Machine-learning estimates, not calculations

| Formula | Symmetry | Case | Theory | Result |
|---|---|---|---|---|
| monoclinic ZrO2 | - | interstitially diffusing Na carrying total charge +1 | ML-r2SCAN | hopping barrier for long-range diffusion 2.4 eV |
| YOF | R-3m | Mn migration by the interstitial mechanism, rhombohedral, charge +1 | ML-r2SCAN | kinetic barrier to long-range diffusion 2.09 eV |
| InP | F-43m | Se migration by the vacancy mechanism, zinc-blende, on P's site, paired with a vacancy of P, charge +1 | estimated HSE06 | migration barrier 2.37 eV |
| YF3 | - | diffusing S interstitials with charge +2, orthorhombic | ML-estimated HSE06 | rate-limiting migration barrier 1.21 eV |